Estimates, from a fitted model

# ML-estimated band gap [eV]; ML-estimated atomic volume [Å³]; ML-estimated polycrystalline bulk modulus [GPa]; ML-estimated linear thermal expansion coefficient [10⁻⁶/K]
samarium gallium oxide (SmGaO₃): 4.9 11.34 185 9.3
ordered Ba₀.₅Sr₀.₅WO₄: 4.8 15.23 66 11.1
cerium magnesium phosphide (CeMg₃P₃): 0.9 22.0 61 11.4
RbTePO₆: 3.9 14.44 67 11.3
thallium chromium sulfide (Tl₂Cr₉S₁₁) [R-3, no. 148]: 1.0 18.14 60 13.5
Sr₁.₉Ca₀.₁NiWO₆ [I4/m, no. 87]: 3.2 12.22 151 10.6
LaMg₂H₇Pd₀.₉₉Ca₀.₀₁: 1.1 10.52 60 17.1
potassium cerium oxide (K₂CeO₃): 3.5 17.74 65 16.9
K₃Nb₂FSe₁₁: 1.6 27.7 18.8 26.9
EuV₂Bi₀.₈₅Ir₀.₁₅O₈: 2.5 13.90 100 6.0
cesium thulium telluride (CsTmTe₂): 2.4 38.0 29.7 18.0
barium strontium yttrium sulfide (Ba₀.₆Sr₀.₄Y₂S₄): 2.7 24.9 65 12.1
Sr₄Si₃O₉I₂ [P6₃, no. 173]: 5.2 17.83 64 14.1
Ca0.3Ba0.7Se: 3.4 32.7 42.8 14.6
N₀.₉Br₀.₁PO₄: 3.2 13.89 17.4 24.1
Ni0.04Li0.96K2Sb: 1.2 33.9 17.2 32.2
Gd₂Te₄S₁₁: 1.5 24.7 30.0 17.2
lanthanum magnesium nickel oxide (La₆Mg₂Ni₃O₈): 0.54 16.38 106 11.5
cesium rubidium nitride (Cs₀.₉₅Rb₀.₀₅N₃) [I4/mcm, no. 140]: 5.3 21.5 17.6 40.2
Na₂Cr₁₀Ga₂S₃Se₁₆: 1.0 20.8 65 10.9
Zn4As1.94P0.06O9: 4.4 12.92 91 6.1
ScH₆C₅O₇: 4.9 10.38 19.0 21.6
LiBi(BrO3)4: 4.0 14.97 29.8 30.6
Cu₂SrAs₂O₆: 2.5 14.72 45.0 13.6
FeSbSe: 0.26 18.14 101 10.9
BaTl₇PS₇: 1.9 27.9 21.5 22.0
BaCdGeSe4 [Ama2]: 2.6 29.6 30.7 12.8
Dy₂Cu₁.₆₆Sb₂.₃₄Se₅ [Pnnm, no. 58]: 0.8 24.5 48.2 13.5
cesium palladium bromide (Cs₄PdBr₆): 2.0 39.4 12.8 36.8
BaBeSnTe4: 1.0 33.9 23.9 16.4
MnGaAsO: 1.1 16.18 71 11.7
K₂CdIn₆SiTe₁₃: 1.4 35.0 20.4 15.6